In6WO12(11-20)/CsF(100) was studied in ML-r2SCAN+rVV10 with HSE06 band edges, where its valence offset (film less substrate) equals 1.73 eV.
Within ML-DFT-r2SCAN, Sc6Cr8Mo2Ir3 in F-43m is found to have a plasma frequency of 1.79 eV.
The (2 1 1) surface plane of monoclinic SrMg(TeO3)2 in #14 (from the bulk band edges) was studied in ML-DFT-HSE06, where its ionization energy equals 6.73 eV.
melt-quenched amorphous Sn₃₂Sb₁₇Te₃₄Se₁₇ was studied in ML-r2SCAN with HSE06's shift (remark: a learned potential made the glass; this method failed a lab check), where its predicted Tauc gap equals 0.54 eV.
Au(111) deposited on ThO2(110) was studied in ML-r2SCAN+rVV10 with HSE06 band edges, where its electron barrier equals 4.31 eV.
Within ML-r2SCAN+rVV10 with HSE06 band edges, ScSi(001)/RbPrSe2(0001) (remark: this method failed a lab check; 4f levels left out) is found to have an electron barrier of 2.35 eV.
The (0001) surface of Ir15Hg2Pb4Sb8Te2 in R-3m was studied in ML-RPBE, where its adsorption energy of CO by RPBE equals -0.47 eV.
The (0 0 1) surface plane of orthorhombic RbNa2CdBiO in #63 was studied in ML-r2SCAN+rVV10, where its work function equals 2.51 eV.
tetragonal Zr7Cd8SnO24 in #140 was studied in ML-r2SCAN, averaged at 300 K, over all directions, where its mean hole mass equals 2.90 mₑ.
orthorhombic Hg3H5Cl in #63 was studied in ML-DFT-r2SCAN, where its hole mass equals 0.67 m_e.
Within ML-r2SCAN+D3, a-Te0.57Si0.17Ge0.13Sb0.13 (remark: a learned potential made the glass) is found to have a formation energy of 0.04 eV/atom.
orthorhombic GaGeAs in #31 was studied in ML-r2SCAN+rVV10, where its predicted band gap equals 0.61 eV.